Approximate values from a learned model for known or invented materials (not calculations).

With ML-r2SCAN+rVV10 with HSE06 band edges, we obtain for the 1L-ZrS₃/Pb(100) interface (remark: this method failed a lab check) an n-SBH of 0.1 eV.
With ML-r2SCAN+rVV10 with HSE06 band edges, we obtain for monolayer GeS on Ta(111) (remark: this method failed a lab check) an n-SBH of 1.3 eV.
Calculations on monolayer BiOBr on Al(100) with ML-r2SCAN+rVV10 with HSE06 band edges (remark: this method failed a lab check) yield an n-SBH of -0.3 eV.
With ML-r2SCAN+rVV10 with HSE06 band edges, we obtain for the 1L-WSSe (Se side down)/V(110) interface (remark: this method failed a lab check) an n-SBH of 1.0 eV.